Source of all values: a machine-learned model estimating the named method's output, not calculations or measurements. Some random noise has been added.

Q: What is the ML-predicted r2SCAN segregation energy (energy change on moving the dopant from inside the semiconductor to its most stable interface site) for an interstitial Cu atom in the interfacial region of Pd2Si/Ge(111) (remark: an idealized interface)? A: -2.1 eV.
In ML-predicted r2SCAN, the interfacial dopant segregation energy associated with Se substituting for Si at the buried interface of PtIn2 (relaxed from COD 9009697)-covered Si(001) (remark: an idealized interface) is -2.08 eV.
The short answer is that the ML-predicted r2SCAN interface segregation energy (referenced to the dopant inside the semiconductor, negative if the best interface site attracts it) for a single Nb interstitial placed at the ZrGe2-on-Si(001) interface (remark: an idealized interface) is -1.6 eV.
Within ML-predicted r2SCAN, the interfacial segregation energy for interstitial W at the interface of Si(111) with an overlayer of Pd5B2 (remark: an idealized interface) comes to -1.8 eV.
For the C_Si substitutional defect at an interface site in the ScP/Si(001) stack (remark: an idealized interface), the ML-predicted r2SCAN interface segregation energy (lowest-energy interface site minus semiconductor bulk site) is 0.3 eV.
The ML-predicted r2SCAN number for the interface segregation energy (lowest-energy interface site minus semiconductor bulk site) of an extra B atom between lattice sites at the interface of HfNi2Si2 on Si(111) (remark: an idealized interface) is -3.7 eV.
Note on one Li atom in an interstitial position located at the Si(001)/CaPb3 boundary (remark: an idealized interface): interface segregation energy (lowest-energy interface site minus semiconductor bulk site) with ML-predicted r2SCAN is -0.23 eV.
Checked the ML-predicted r2SCAN interfacial segregation energy for LaPb3 on Ge(001) with a substitutional In atom at the interface (remark: an idealized interface) and got -0.95 eV.
Note on a single B atom replacing Si at the interface of Si(111) with an overlayer of Mg (remark: an idealized interface): segregation energy (best interface site versus semiconductor bulk, negative values favour pile-up) with ML-predicted r2SCAN is -0.30 eV.
With exchange and correlation described by ML-predicted r2SCAN, the bulk-to-interface segregation energy for ErS (relaxed from COD 1527342) on Si(111) with one Te atom in place of a host Si atom at the interface (remark: an idealized interface) is -2.4 eV.
For the segregation energy per atom (most stable interface position minus a position inside the semiconductor) of a single Zn interstitial at the interface that Si(111) forms with ZrGe (remark: an idealized interface), ML-predicted r2SCAN yields about -1.6 eV.
